Within ML-r²SCAN, Sr2Ge4MgP3 [P-4m2] is found to have a Debye temperature of 294 K.

MgTi4S8 [R-3m] was studied in ML-r²SCAN, where its Debye temperature equals 431 K.

Within ML-r²SCAN, ScAlPt2C2 [I4/mmm] is found to have a Debye temperature of 375 K.

Within ML-r²SCAN, NaMgScMoO6 [P21] is found to have a Debye temperature of 614 K.

Within ML-r²SCAN, Ti3SiAs3W4 [Fddd] is found to have a Debye temperature of 411 K.

RaCaGeO4 [P21/m] was studied in ML-r²SCAN, where its Debye temperature equals 251 K.

LaHfFeSi3As [R3] was studied in ML-r²SCAN, where its Debye temperature equals 376 K.

Within ML-r²SCAN, NiAg2Pd4Au2 [C2/m] is found to have a Debye temperature of 243 K.

Within ML-r²SCAN, Tb2Dy2Mg3NiPd [Fmm2] is found to have a Debye temperature of 210 K.

Within ML-r²SCAN, Sr2RbCrO3Se [P4/nmm] is found to have a Debye temperature of 338 K.

Ag2AlAsS4 [P1] was studied in ML-r²SCAN, where its Debye temperature equals 214 K.

Zr3As3Te [I-43m] was studied in ML-r²SCAN, where its Debye temperature equals 329 K.

Within ML-r²SCAN, Y6MnSi2S14 [P3] is found to have a Debye temperature of 375 K.

Ni3Sn4 [C2/m] was studied in ML-r²SCAN, where its Debye temperature equals 320 K.

Sr2Au6InGa [C2/m] was studied in ML-r²SCAN, where its Debye temperature equals 140 K.

Within ML-r²SCAN, Ba4Pt3 [I-43d] is found to have a Debye temperature of 134 K.

Mg2Zr2FeSnOs2 [R32] was studied in ML-r²SCAN, where its Debye temperature equals 328 K.

Cs2Bi2(ZrO3)3F2 [Cm] was studied in ML-r²SCAN, where its Debye temperature equals 298 K.

Within ML-r²SCAN, BaMg5TiZn3 [Cc] is found to have a Debye temperature of 304 K.

Within ML-r2SCAN+U, BiCo2GaO5 [P1] is found to have a Debye temperature of 345 K.

NiSc2B4O10 [Amm2] was studied in ML-r2SCAN+U, where its Debye temperature equals 922 K.

Within ML-r²SCAN, BaLa2O4 [Pnma] is found to have a Debye temperature of 324 K.

TaNbZn2In2 [Amm2] was studied in ML-r²SCAN, where its Debye temperature equals 345 K.

EuDy2S4 [Pnma] was studied in ML-r²SCAN, where its Debye temperature equals 280 K.

Within ML-r²SCAN, Sc6Ge2ON [P4/mmm] is found to have a Debye temperature of 521 K.

BiPO4 (bismuth phosphate) [I41/a] was studied in ML-r²SCAN, where its Debye temperature equals 398 K.

Within ML-r²SCAN, La2Pd3Ga [Cm] is found to have a Debye temperature of 179 K.

La2NiZn3Sn4 [P-4m2] was studied in ML-r²SCAN, where its Debye temperature equals 225 K.

Within ML-r²SCAN, PtAuSn4 [P4/mmm] is found to have a Debye temperature of 134 K.

Within ML-r²SCAN, CuSb2Te2O10 [C222] is found to have a Debye temperature of 386 K.

Ba5Ir3O12 [P-62m] was studied in ML-r²SCAN, where its Debye temperature equals 322 K.

Within ML-r²SCAN, ZnAs2S6 [C2/c] is found to have a Debye temperature of 244 K.